Approximate values from a learned model for known or invented materials (not calculations).

- Sc2SeSBr2 (Pmm2): ML-r²SCAN+rVV10 elastic shear modulus 18.7 GPa
- OsTi15Hf4S27 (Pmmm): ML-r²SCAN+rVV10 elastic shear modulus 64 GPa
- CaRh6Si3Sn (P-6m2): ML-r²SCAN elastic shear modulus 84 GPa
- RhFe3Ni2O8 (R-3m): ML-r²SCAN+U elastic shear modulus 69 GPa
- Ca2MnIr3Ge4 (P-4m2): ML-GGA-PBEsol elastic shear modulus 36.3 GPa
- Ir4Nb3MnGe4 (P-43m): ML-r²SCAN elastic shear modulus 74 GPa
- Pd3AgTi8Hf4 (I4mm): ML-r²SCAN elastic shear modulus 56 GPa
- Bi3Fe2Zr (I4/mmm): ML-r²SCAN elastic shear modulus 25.2 GPa
- RbPu(CO3)2 (C2/c): ML-r²SCAN+U elastic shear modulus 21.2 GPa
- Mg9Si2Te3C8 (P21/m): ML-r²SCAN elastic shear modulus 43.3 GPa
- ZnAg2SiO4 (Pc): ML-r²SCAN+U elastic shear modulus 19.6 GPa
- Al3Zr4O4 (P-3m1): ML-r²SCAN elastic shear modulus 74 GPa